Estimated by a model fitted to DFT

* zinc-blende ZnSe in F-43m, As_Zn-Re_Zn complex: estimated HSE06 pair binding energy (As_Zn(0) + Re_Zn(0) → As_Zn–Re_Zn(0)) 0.77 eV
* cubic GaP, Ti on the Ga sublattice and a single Nb atom replacing Ga side by side: ML-HSE06 energy gain upon Nb_Ga(+1) + Ti_Ga(0) → Nb_Ga–Ti_Ga(+1) 0.27 eV
* germanium, Si at a Ge site next to Ta on the Ge site: surrogate HSE06 fixed-charge binding energy for Si_Ge(0) + Ta_Ge(+1) → Si_Ge–Ta_Ge(+1) -0.02 eV
* wurtzite AlN, I in place of one N atom next to an extra, interstitial Na atom: ML-estimated HSE06 fixed-charge binding energy for I_N(0) + Na_i(-1) → I_N–Na_i(-1) 1.08 eV
* HfZrO4 in Pc, Fe-on-Hf substitution in the first coordination shell of Sc at a site normally held by Hf, an ordered alloy: ML-predicted HSE06 binding energy evaluated at the host's own trapped hole's level 0.21 eV
* wurtzite GaN, K_i interstitial beside carbon replacing a gallium atom: ML-HSE06 binding energy (positive if they attract) (Fermi level at the conduction band's bottom) 1.05 eV
* 3C-SiC, N on C's site next to Pt on C's site: ML-estimated HSE06 E_B (neutral) 1.13 eV
* β-Si3N4, complex of Li substituting for Si and a Mn_Si substitution: estimated HSE06 pair binding energy (Li_Si(-3) + Mn_Si(-1) → Li_Si–Mn_Si(-4)) -1.34 eV
* β-Ga2O3, nearest-neighbour pair of a single F atom replacing O and Mn on the Ga sublattice: ML-HSE06 binding energy (positive if they attract) (F_O(+1) + Mn_Ga(+1) → F_O–Mn_Ga(+2)) -0.44 eV
* zinc-blende GaAs in F-43m, single Sc atom replacing Ga next to a single Zn atom replacing Ga: surrogate HSE06 equilibrium binding energy at the valence band's top 0.01 eV
* zinc-blende CdTe in F-43m, nearest-neighbour configuration of an interstitial Mn atom and the H interstitial: surrogate HSE06 binding energy for H_i(-1) + Mn_i(+1) → H_i–Mn_i(0) 1.07 eV
* quartz-type GeO2, nearest-neighbour pair of S substituting for O and interstitial Cl: estimated HSE06 charge-conserving binding energy for S_O(+2) + Cl_i(+1) → S_O–Cl_i(+3) -0.41 eV
* HfSiO4 in I41/amd, P_O substitutional defect as a nearest neighbour of Be on the Si sublattice: ML-HSE06 binding energy associated with Be_Si(-2) + P_O(+1) → Be_Si–P_O(-1) 1.87 eV
* monoclinic HfO2, Lu_Hf substitutional defect as a nearest neighbour of the Sn_Hf substitutional defect: surrogate HSE06 neutral-state association energy 0.15 eV
* silicon, Al_Si-Bi_Si pair: ML-predicted HSE06 equilibrium binding energy at mid-gap 0.67 eV
* corundum (Al2O3), O_i defect with Fe at a site normally held by Al as its nearest neighbour: estimated HSE06 charge-conserving binding energy for Fe_Al(-1) + O_i(0) → Fe_Al–O_i(-1) 0.83 eV